Estimates for ideal, clean interfaces

B6O(01-12) on a BaO2(001) substrate
functional: ML-estimated r²SCAN+rVV10
work of separation: 3.2 J/m²

Pt(111)/Sn-ended 211 MAX-structured Zr2SnC(0001)
functional: ML-estimated r²SCAN+rVV10
remark: this method has passed no lab check, and failed one on pairs that react
work of separation: 3.71 J/m²

Nb3B4(101) on a V3Si(110) substrate
functional: ML-estimated r²SCAN+rVV10
work of separation: 5.48 J/m²

tetragonal MoO2(100) on a W2C(010) substrate
functional: ML-estimated r²SCAN+rVV10
work of separation: 3.75 J/m²

ThRh3(111) on a Ti3AlN(100) substrate
functional: ML-estimated r²SCAN+rVV10
work of separation: 3.73 J/m²

Mo3Ga(110) on a trigonal La2O3(0001) substrate
functional: ML-estimated r²SCAN+rVV10
remark: this method failed a lab check: work of separation
work of separation: 1.95 J/m²

AuSn(0001) on a ScAl3(111) substrate
functional: ML-estimated r²SCAN+rVV10
work of separation: 2.44 J/m²

AuSn4(001) on an Os(0001) substrate
functional: ML-estimated r²SCAN+rVV10
work of separation: 2.7 J/m²

PdTe(10-10) on a GaP(100) substrate
functional: ML-estimated r²SCAN+rVV10
remark: this method failed a lab check: work of separation
work of separation: 1.33 J/m²

MnIr(112) on a tetragonal BaTiO3(100) substrate
functional: ML-estimated r²SCAN+rVV10
remark: this method failed a lab check: work of separation
work of separation: 1.93 J/m²

P63/mmc Be(0001) on Pmmn TaNi3(100)
functional: ML-estimated r²SCAN+rVV10
work of separation: 4.4 J/m²

Sb(0001)/Ga2O3(11−20) (corundum type)
functional: ML-estimated r²SCAN+rVV10
remark: this method failed a lab check: a work of adhesion's change between two substrates
work of separation: 0.45 J/m²

SrS(100) on a NaTmS2(10-14) substrate
functional: ML-estimated r²SCAN+rVV10
work of separation: 0.5 J/m²

HfMo2(110) on a MnIr(112) substrate
functional: ML-estimated r²SCAN+rVV10
work of separation: 5.03 J/m²

Pm-3m SrTl(110) on P4/mcc TaTe4(100)
functional: ML-estimated r²SCAN+rVV10
work of separation: 1.05 J/m²

Co2MnGa(110) on a Pd3S(110) substrate
functional: ML-estimated r²SCAN+rVV10
work of separation: 3.07 J/m²

ScSi(010) on a Sn(110) substrate
functional: ML-estimated r²SCAN+rVV10
work of separation: 1.65 J/m²

TiRe(100) on a SiO2(001) (I-42d) substrate
functional: ML-estimated r²SCAN+rVV10
remark: this method failed a lab check: work of separation
work of separation: 2.49 J/m²

Ta2C(0001) on a Sr3Ti2O7(001) substrate
functional: ML-estimated r²SCAN+rVV10
remark: this method failed a lab check: work of separation
work of separation: 1.31 J/m²

MgAu(111) on a Ru5Si3(110) substrate
functional: ML-estimated r²SCAN+rVV10
work of separation: 2.86 J/m²

LaYO3(100) on a ScAlN2(110) [wurtzite (10-10)] substrate
functional: ML-estimated r²SCAN+rVV10
work of separation: 2.12 J/m²

LaPt2(111) on a MoN(11-20) substrate
functional: ML-estimated r²SCAN+rVV10
work of separation: 3.51 J/m²

Lu(10-10) on a FeRh(100) substrate
functional: ML-estimated r²SCAN+rVV10
work of separation: 4.01 J/m²

CsCl(110) on a trigonal La2O3(01-11) substrate
functional: ML-estimated r²SCAN+rVV10
work of separation: 0.38 J/m²

VH2(111) on a CoPt(100) substrate
functional: ML-estimated r²SCAN+rVV10
work of separation: 3.87 J/m²

SrGd2O4(100) on a K2PtS2(011) substrate
functional: ML-estimated r²SCAN+rVV10
work of separation: 0.77 J/m²

Pm-3m BaSnO3(110) on R-3m Ba3Nb2O8(01-12)
functional: ML-estimated r²SCAN+rVV10
work of separation: 1.39 J/m²

Fm-3m BaSe(100) on I4/mmm Ca4P2O(001)
functional: ML-estimated r²SCAN+rVV10
work of separation: 1.13 J/m²

Be(0001)/B-ended aluminium diboride-structured ScB2(0001)
functional: ML-estimated r²SCAN+rVV10
remark: this method has passed no lab check, and failed one on pairs that react
work of separation: 4.43 J/m²

Mg(0001) on MoN(10−10) (δ-MoN structure)
functional: ML-estimated r²SCAN+rVV10
remark: this method has passed no lab check, and failed one on pairs that react
work of separation: 1.98 J/m²

Zn(0001)/fluorite-structured ThO2(111)
functional: ML-estimated r²SCAN+rVV10
remark: this method failed a lab check: a work of adhesion's change between two substrates
work of separation: 0.6 J/m²

P4/mbm V3B2(201) on Cmc21 BaMgF4(010)
functional: ML-estimated r²SCAN+rVV10
remark: this method failed a lab check: work of separation
work of separation: 0.8 J/m²